crystal & space group & method & result \\
\hline
Mg₆O₈VZn & P4/mmm, tetragonal & ML-r²SCAN+U & Weiss constant θ -215 K \\
Ba₃Bi₂F₁₂ & P1, triclinic & ML-r²SCAN with spin–orbit coupling & energy separation of the spin-split conduction bands 48.0 meV \\
Hf6Zn12Sn2Ir3Rh & P63/mmc & ML-r2SCAN meta-GGA & imaginary part of the dielectric constant due to interband transitions at 0.75 eV 40.9 \\
InGaAs (In fraction 0.625)/AlGaAs (Al fraction 0.375) heterostructure, (001) orientation, at the in-plane lattice constant of InP & - & ML-HSE06 with spin–orbit coupling & estimated bandgap of In₀.₆₂₅Ga₀.₃₇₅As 0.525 eV \\